Estimated by a model fitted to DFT

surrogate r²SCAN+rVV10 gives tetragonal La2Pd2O5(100) grown on cubic CeO2(111) a work of separation of 1.1 J m-2. surrogate r²SCAN+rVV10 predicts that rhombohedral Bi3Se4(0001) grown on hexagonal TaSi2(0001) has a work of separation of 1.36 J m-2. surrogate r²SCAN+rVV10 gives cubic ZrC(100) grown on fcc Cu(110) a work of separation of 2.38 J m-2. surrogate r²SCAN+rVV10 gives I4/mcm Pt3Ge(211) on P63/mmc Dy(0001) a work of separation of 4.19 J m-2. surrogate r²SCAN+rVV10 predicts that orthorhombic YSi(111) grown on B2 VTc(100) has a work of separation of 4.35 J m-2. surrogate r²SCAN+rVV10 predicts that orthorhombic PtGeSe(010) grown on cubic CsF(110) has a work of separation of 0.29 J m-2. surrogate r²SCAN+rVV10 predicts that I41/amd Sn(110) on Pm-3m TlCl(110) (remark: this method failed a lab check: work of separation) has a work of separation of 0.4 J m-2. surrogate r²SCAN+rVV10 predicts that KCl(110) covered by Al(001) (remark: this method failed a lab check: a work of adhesion's change between two substrates) has a work of separation of 0.33 J m-2. surrogate r²SCAN+rVV10 gives Im-3m V(110) on Pnma GeSe(100) (remark: this method failed a lab check: work of separation) a work of separation of 2.85 J m-2. surrogate r²SCAN+rVV10 gives P63/mmc MnAs(10-10) on F-43m ErAuSn(110) (remark: this method failed a lab check: work of separation) a work of separation of 1.81 J m-2. surrogate r²SCAN+rVV10 gives rhombohedral B13C2(0001) grown on β-K2SO4(100) (remark: this method failed a lab check: work of separation) a work of separation of 0.65 J m-2. surrogate r²SCAN+rVV10 gives tetragonal HfH2(112) grown on cubic InAs(110) (remark: this method failed a lab check: work of separation) a work of separation of 1.23 J m-2. surrogate r²SCAN+rVV10 predicts that AlB2-type YSi2(11-20) grown on orthorhombic La3TaO7(110) (remark: this method failed a lab check: work of separation) has a work of separation of 1.11 J m-2. surrogate r²SCAN+rVV10 gives Pbam Bi2Al4O9(100) on F-43m GaAs(110) a work of separation of 0.63 J m-2. surrogate r²SCAN+rVV10 predicts that hexagonal Nb3Te4(10-10) grown on rhombohedral GeTe(11-20) (remark: this method failed a lab check: work of separation) has a work of separation of 1.01 J m-2. surrogate r²SCAN+rVV10 predicts that WC-type ZrTe(10-10) grown on orthorhombic Y4C5(100) has a work of separation of 1.2 J m-2.